# Neural-network predictions

ML-r2SCAN+rVV10 gives Ru(0001) on Ta2C(01−12) (anti-CdI2 structure) (remark: this method failed a lab check) a work of interfacial separation per unit area of 4.48 J m-2.
ML-r2SCAN+rVV10 gives Immm LiC(011) on P-4m2 AlInP2(100) [zincblende (110)] (remark: this method failed a lab check) an interface separation energy of 0.78 J m-2.
ML-r²SCAN predicts that Zr5Ru4Ir (P4/mmm) has a direction-averaged coefficient of linear thermal expansion (CLTE) at 300 K of 7.0 10⁻⁶/K.
ML-r²SCAN gives the (001) surface plane of CdY2TiO6 (P2_1/c) (from the bulk band edges) an ionization potential (IP) of 5.25 eV.
ML-r2SCAN+rVV10 with HSE06 band edges predicts that the 1L-BiOBr/Cu(100) interface (remark: this method failed a lab check) has an electron Schottky barrier of -0.51 eV.
ML-r2SCAN+U gives the (001) surface of BaV3O7 (Pmmn) an ionization potential (IP) of 3.51 eV.
ML-r2SCAN+rVV10 gives Fd-3m LaPt2(111) on Fm-3m Cu(111) (remark: this method failed a lab check) an interface separation energy of 2.82 J m-2.
ML-r²SCAN predicts that the (001) surface plane of C10H8CaO11Zn (P2/c) has a surface energy γ of 0.33 J m-2.
ML-r²SCAN predicts that the (001) surface plane of Y5Cd2Pt (I4/mcm) has a surface energy γ of 0.99 J m-2.
ML-vdW-DF3-opt2 predicts that the (100) surface plane of VSeS (P4/nmm) has a surface energy γ of 0.38 J m-2.
ML-r²SCAN gives melt-quenched amorphous Zr20.8Si6.5Y4.4Hf2.4O65.9 (remark: a learned potential made the glass) an ε(0) of 18.2.
ML-r2SCAN+rVV10 predicts that a-(Y2O3)0.69(Al2O3)0.31 (remark: a learned potential made the glass) has a density of 4.62 g/cm3.
ML-r2SCAN+rVV10 gives Ag2TiS3 (C2/m) a shear modulus of elasticity of 16.9 GPa.
ML-r2SCAN+rVV10 predicts that the 1L-WS2/ZrSiS interface has a work of separation without relaxation of 0.30 J m-2.
ML-r2SCAN+rVV10 gives LiYSc2Te4 (R32) a predicted band-gap energy of 0.00 eV.
an ML model of a learned potential gives amorphous Si81Al19 oxide a density of 2.25 g/cm3.